Machine-learning estimates, not calculations

TaN(10-11) (P-6m2)/orthorhombic CoB(110) interface by ML-estimated r2SCAN+rVV10 → work of separation 4.8 J/m²
Pm-3n Mo3Si(100) on Fm-3m Pd(111) by ML-estimated r2SCAN+rVV10 → work of separation 4.6 J/m²
fcc Al(100)/cubic FeRh(100) interface by ML-estimated r2SCAN+rVV10 → work of separation 3.7 J/m²
cubic ScB$_{12}$(111)/hexagonal BeO(10-10) interface by ML-estimated r2SCAN+rVV10 (remark: this method failed a lab check: work of separation) → work of separation 1.8 J/m²
rhombohedral Pt$_2$Te$_3$(0001)/tetragonal Ni$_2$B(110) interface by ML-estimated r2SCAN+rVV10 → work of separation 2.1 J/m²
hexagonal Hf$_3$Al$_3$C$_5$(0001)/rhombohedral InF$_3$(01-12) interface by ML-estimated r2SCAN+rVV10 (remark: this method failed a lab check: work of separation) → work of separation 3.1 J/m²
P4/nmm LaOF(101) on P21/m V2O5(001) by ML-estimated r2SCAN+rVV10 → work of separation 0.4 J/m²
P4/nmm ZrS(001) on I4/mmm Ba2ZrS4(001) by ML-estimated r2SCAN+rVV10 (remark: this method failed a lab check: work of separation) → work of separation 0.6 J/m²
tetragonal CuAl$_2$(211)/CsCl-type TlCl(100) interface by ML-estimated r2SCAN+rVV10 (remark: this method failed a lab check: work of separation) → work of separation 0.5 J/m²
rhombohedral CaMgC$_2$O$_6$(10-14)/cubic Li$_3$Sb(111) interface by ML-estimated r2SCAN+rVV10 → work of separation 0.9 J/m²
rhombohedral CdCN$_2$(01-12)/cubic KBr(110) interface by ML-estimated r2SCAN+rVV10 → work of separation 0.4 J/m²
fcc Rh(100)/orthorhombic BaTiO$_3$(100) interface by ML-estimated r2SCAN+rVV10 (remark: this method failed a lab check: work of separation) → work of separation 1.9 J/m²
P-6m2 TaN(11-20) on P6/mmm CoSn(10-10) by ML-estimated r2SCAN+rVV10 → work of separation 3.3 J/m²
tetragonal FePd(001)/tetragonal CuInSe$_2$(101) interface by ML-estimated r2SCAN+rVV10 (remark: this method failed a lab check: work of separation) → work of separation 2.1 J/m²
bcc Mo(100)/fcc Al(110) interface by ML-estimated r2SCAN+rVV10 → work of separation 4.6 J/m²
tetragonal WSi$_2$(001)/orthorhombic SiSe$_2$(110) interface by ML-estimated r2SCAN+rVV10 (remark: this method failed a lab check: work of separation) → work of separation 0.4 J/m²